Estimates from a network trained on simulations (not calculations):

When P2₁/c NdPO₄(001)/Fd3̄m Si(110) is calculated with ML-r²SCAN+rVV10 with HSE06 band edges (remark: 4f levels left out), the valence offset (film less substrate) is -4.2 eV.
We ran ML-r²SCAN+rVV10 with HSE06 band edges on Ibam SiSe₂(010)/F4̄3m ZnS(110) and found that its valence offset (film less substrate) is 0.3 eV.
When Fm3̄m Mg₂Si(111)/Fm3̄m PbSe(100) is calculated with ML-r²SCAN+rVV10 with HSE06 band edges, the valence offset (film less substrate) is 0.5 eV.
We ran ML-r²SCAN+rVV10 with HSE06 band edges on Fm-3m NaH(100) on R-3m KNdS2(10-11), fit 2 (remark: 4f levels left out) and found that its valence offset (film less substrate) is 0.7 eV.
We ran ML-r²SCAN+rVV10 with HSE06 band edges on P63/mmc InSe(0001) on P4/mmm K2PtCl4(001) and found that its valence offset (film less substrate) is -0.5 eV.
We ran ML-r²SCAN+rVV10 with HSE06 band edges on Pna21 MgSiN2(120) on I-42d AgGaSe2(101) and found that its valence offset (film less substrate) is -1.2 eV.
When Fm3̄m LiI(100)/I4/mmm Ba₂ZrO₄(001) is calculated with ML-r²SCAN+rVV10 with HSE06 band edges, the valence offset (film less substrate) is 0.6 eV.
When Pna2₁ ZnGeN₂(010)/Pnma Sr₃GeO(100) is calculated with ML-r²SCAN+rVV10 with HSE06 band edges, the valence offset (film less substrate) is -2.3 eV.
We ran ML-r²SCAN+rVV10 with HSE06 band edges on P6₃mc CdSe(101̄0)/Pbca HfO₂(010) and found that its valence offset (film less substrate) is 2.7 eV.
When Fddd Ag₂SeO₄(111)/P3̄m1 Nd₂O₂Se(011̄1), fit 2 is calculated with ML-r²SCAN+rVV10 with HSE06 band edges (remark: 4f levels left out), the valence offset (film less substrate) is -1.5 eV.
We ran ML-r²SCAN+rVV10 with HSE06 band edges on P6₃/mmc WSe₂(0001)/R3̄m RbDyS₂(0001) (remark: 4f levels left out) and found that its valence offset (film less substrate) is -0.8 eV.
When Fm-3m LiI(111) on P42/mnm ZnF2(100) is calculated with ML-r²SCAN+rVV10 with HSE06 band edges, the valence offset (film less substrate) is 4.2 eV.